Learned estimates of DFT results for known or invented materials (not simulated directly)

With ML-r²SCAN+rVV10, we obtain for ZrSiSe(001) on a NaErS2(0001) substrate (remark: this method failed a lab check) a separation work of 0.3 J/m2.

With ML-r²SCAN+rVV10, we obtain for Co2B(101) on a HfRu(110) substrate (remark: this method failed a lab check) a separation work of 4.7 J/m2.

With ML-r²SCAN+rVV10, we obtain for P4/mmm FeNi(101) on R-3m AgScO2(0001) (remark: this method failed a lab check) a separation work of 1.9 J/m2.

With ML-r²SCAN+rVV10, we obtain for Sn(110) on an AlF3(10-14) substrate (remark: this method failed a lab check) a separation work of 0.3 J/m2.

Calculations on TaB2(10-12) on a rhombohedral GeTe(11-20) substrate with ML-r²SCAN+rVV10 (remark: this method failed a lab check) yield a separation work of 2.4 J/m2.

With ML-r²SCAN+rVV10, we obtain for R-3c GaF3(01-12) on F-43m GaN(110) (remark: this method failed a lab check) a separation work of 1.5 J/m2.

With ML-r²SCAN+rVV10, we obtain for NiAl(110) on a GaAs(111)B substrate (remark: this method failed a lab check) a separation work of 1.7 J/m2.

With ML-r²SCAN+rVV10, we obtain for TaN(10-10) (P-62m) on a Hf3Te2(001) substrate (remark: this method failed a lab check) a separation work of 1.4 J/m2.